Predictions of a model fitted to DFT for known or invented materials.

| formula | symmetry | case | method | ΔEf [eV] |
|---|---|---|---|---|
| AlC3Hf4 | P6_3/mmc, no. 194 | point defect V(Al)^{0}, in the aluminum-rich limit | ML-DFT-r2SCAN | 2.84 |
| Ba2CuO6Po | Fm-3m, no. 225 | point defect V(Po)^{0}, in the polonium-rich limit | ML-DFT-r2SCAN | 6.40 |
| FeMo5Nb6 | Immm, no. 71 | point defect V(Nb)^{0}, in the niobium-rich limit | ML-DFT-r2SCAN | 3.37 |
| O8V2Zn3 | Cmce, no. 64 | point defect Vac(Zn)^{0}, in the zinc-rich limit | ML-DFT-r2SCAN | 6.21 |
| AuHf3 | Pm-3n, no. 223 | point defect V(Hf)^{0}, in the hafnium-rich limit | ML-DFT-r2SCAN | 2.39 |
| CoNb3Se6 | P6_322, no. 182 | point defect V(Nb)^{0}, in the niobium-rich limit | ML-DFT-r2SCAN | 4.08 |
| Mg2Pt5Zn5 | C2/m, no. 12 | point defect V(Zn)^{0}, in the zinc-rich limit | ML-r2SCAN+rVV10 | 1.35 |
| Ni3O11Sb3 | Pn-3, no. 201 | point defect V(O)^{0}, in the oxygen-rich limit | ML-DFT-r2SCAN | 2.21 |
| CuHgO2 | C2/m | neutral O vacancy, O-rich | ML-r2SCAN+U | 1.85 |
| AsCaPSi | I2_12_12_1, no. 24 | point defect V(As)^{0}, in the arsenic-rich limit | ML-DFT-r2SCAN | 2.38 |
| Ca2PdAl12 | P4/nbm | neutral Ca vacancy, Ca-rich | ML-DFT-r2SCAN | 2.61 |
| Ba2InMnS4 | I-42m, no. 121 | point defect V(Mn)^{0}, in the manganese-rich limit | ML-DFT-r2SCAN | 1.35 |
| ScIr3Sn2 | P6/mmm | neutral Sc vacancy, Sc-rich | ML-DFT-r2SCAN | 3.31 |
| Ca4Se3 | Pm-3m | neutral Se vacancy, Se-rich | ML-DFT-r2SCAN | 4.81 |
| MgS | Fm-3m, no. 225 | point defect V(Mg)^{0}, in the magnesium-rich limit | ML-r2SCAN+U+rVV10 | 6.15 |
| NiO4Si | Cmcm, no. 63 | point defect V(Ni)^{0}, in the nickel-rich limit | ML-r2SCAN+U | 6.27 |
| MgSiP2 | I-42d | neutral Mg vacancy, Mg-rich | ML-DFT-r2SCAN | 4.36 |
| NTa | F-43m, no. 216 | point defect V(N)^{0}, in the nitrogen-rich limit | ML-DFT-r2SCAN | 2.21 |
| BiIr3 | P3m1, no. 156 | point defect V(Ir)^{0}, in the iridium-rich limit | ML-DFT-r2SCAN | 0.18 |
| Ba3Sr2Si5Ge5 | Pm | neutral Si vacancy, Si-rich | ML-DFT-r2SCAN | 0.55 |
| perovskite BaHfS3 | - | point defect V(Hf)^{0}, in the hafnium-rich limit | ML-DFT-r2SCAN | 7.89 |
| Hf3Ni12Zn | P4/mmm, no. 123 | point defect V(Zn)^{0}, in the zinc-rich limit | ML-DFT-r2SCAN | 2.46 |
| Ca6Ni5 | Immm, no. 71 | point defect V(Ca)^{0}, in the calcium-rich limit | ML-DFT-r2SCAN | 1.39 |
| BaMgO2 | R-3m, no. 166 | point defect V(O)^{0}, in the oxygen-rich limit | ML-DFT-r2SCAN | 5.79 |
| K3O8PtTl3 | R-3m, no. 166 | point defect V(Tl)^{0}, in the thallium-rich limit | ML-DFT-r2SCAN | 4.60 |
| AsBiSe | P2_13, no. 198 | point defect V(As)^{0}, in the arsenic-rich limit | ML-DFT-r2SCAN | 0.99 |
| BeCdO2 | Pmc2_1, no. 26 | point defect V(Cd)^{0}, in the cadmium-rich limit | ML-DFT-r2SCAN | 4.79 |
| Ge2Mg3S2 | R-3m, no. 166 | point defect V(S)^{0}, in the sulfur-rich limit | ML-DFT-r2SCAN | 4.50 |
| C5LiNb6O2 | R-3m, no. 166 | point defect V(C)^{0}, in the carbon-rich limit | ML-r2SCAN+U | 0.79 |
| La2MgCo2 | Cmmm | neutral Mg vacancy, Mg-rich | ML-DFT-r2SCAN | 0.97 |
| Hf7O16Sn | I-4m2, no. 119 | point defect V(Hf)^{0}, in the hafnium-rich limit | ML-DFT-r2SCAN | 15.16 |
| O47ZnZr24 | P1, no. 1 | point defect V(O)^{0}, in the oxygen-rich limit | ML-DFT-r2SCAN | 4.92 |